Neural-network predictions for known or invented materials

When I-42d CuInSe2(110) on Cc Cu2GeSe3(010), fit 2 is calculated with ML-r2SCAN+rVV10 (remark: this method failed a lab check), the ideal work of separation (W<sub>sep</sub>) is 1.08 J/m².
When P-3m1 HfS2(0001) on P6/mmm TaB2(0001) is calculated with ML-r2SCAN+rVV10 (remark: this method failed a lab check), the ideal work of separation (W<sub>sep</sub>) is 2.06 J/m².
When TbAsO<sub>4</sub>(110) on a CuS(0001) substrate, lattice match 2 is calculated with ML-r2SCAN+rVV10 (remark: this method failed a lab check), the ideal work of separation (W<sub>sep</sub>) is 0.67 J/m².
When P-3m1 TiSe2(0001) on P63/mmc WSe2(0001) is calculated with ML-r2SCAN+rVV10 (remark: this method failed a lab check), the ideal work of separation (W<sub>sep</sub>) is 0.33 J/m².
When ScPt(110) on a Pb<sub>2</sub>ZrTiO<sub>6</sub>(100) [perovskite (110)] substrate is calculated with ML-r2SCAN+rVV10 (remark: this method failed a lab check), the ideal work of separation (W<sub>sep</sub>) is 2.37 J/m².
When In(101) on a BaZrN<sub>2</sub>(001) substrate is calculated with ML-r2SCAN+rVV10 (remark: this method failed a lab check), the ideal work of separation (W<sub>sep</sub>) is 0.94 J/m².
When PdGa(110) on a Sb<sub>2</sub>Te(0001) substrate is calculated with ML-r2SCAN+rVV10 (remark: this method failed a lab check), the ideal work of separation (W<sub>sep</sub>) is 1.11 J/m².
When Sc<sub>2</sub>S<sub>3</sub>(001) on a CuInS<sub>2</sub>(101) substrate, lattice match 2 is calculated with ML-r2SCAN+rVV10 (remark: this method failed a lab check), the ideal work of separation (W<sub>sep</sub>) is 0.71 J/m².